Learned estimates of DFT results for materials that may not exist

We ran ML-HSE on YLa₂I₂O₃F in P2₁/m and found that its estimated VBM–CBM gap is 4.30 eV. When ordered K₁.₅Rb₁.₅AlTe₃ in P1̄ is calculated with ML-r²SCAN, the effective mass of electrons is 0.51 m_e. We ran ML-r²SCAN on a Vac_Ba⁰ center in Cu₂₄La₃Ba₃Ge₈ in R3̄m (Ba-rich) and found that its energy of formation is 2.28 eV. We ran ML-r2SCAN and r2SCAN+rVV10 on ordered SrSe₀.₅Te₀.₅ in R3̄m and found that its εs is 10.2.